Machine-learning estimates, not calculations

According to estimated r2SCAN+rVV10, Y(0001)/rock salt-type NaF(110) (remark: this method failed a lab check: a work of adhesion's change between two substrates) has an ideal work of separation of 0.87 J/m^2.